Approximate values from a learned model for known or invented materials.

crystal  symmetry  system  method  remark  result
AuGa2 on Si(111)  -  -  ML-r2SCAN with HSE06 band edges  this method failed a lab check  electron injection barrier 0.74 eV
CdP₂(100) covered by In₂Se₃(101̄0), lattice match 2  -  -  ML-r2SCAN+rVV10  this method failed a lab check  work of separation W_sep 0.60 J/m²
PbS(111)/MgGeAs₂(001)  -  -  ML-r2SCAN+rVV10 with HSE06 band edges  -  E_v(PbS) - E_v(MgGeAs₂) 0.28 eV
SrHfO₃–KNbO₃ heterointerface, strained to BaSn₀.₇₅Ge₀.₂₅O₃ (001)  -  -  an ML model of a dielectric-dependent hybrid + SOC  this method failed a lab check  E_c(KNbO₃) - E_c(SrHfO₃) -3.00 eV
K₄GdNp₃O₁₂  Im3̄m  (321) face, from the bulk band edges  ML-r2SCAN+U  -  VBM depth below vacuum 4.59 eV
Zr5Ni2Rh  P1  -  ML-DFT (r2SCAN)  -  formation enthalpy -0.40 eV/atom
amorphous 84.9SiO₂·7.5Al₂O₃·7.5SrO  -  -  ML-r2SCAN+rVV10  a learned potential made the glass  formation energy -3.03 eV/atom
Y₂RhTe  P3m1  -  ML-r2SCAN+rVV10  -  predicted bandgap 0.00 eV
Sc₂Te₂Se  Pbcn  (101) face, from the bulk band edges  ML-r2SCAN+rVV10  -  VBM depth below vacuum 5.26 eV
amorphous Si38Sc33Al29 oxynitride with 25% N  -  -  ML-hybrid DFT (HSE06)  a learned potential made the glass  predicted E_g including tail states 4.29 eV
Li₃W₅O₁₅  P4/mbm  -  ML-DFT (r2SCAN)  -  predicted bandgap 0.00 eV
InGaN₂(010) [wurtzite (10-10)] covered by MoC(112̄0)  -  -  ML-r2SCAN+rVV10  this method failed a lab check  work of separation W_sep 2.78 J/m²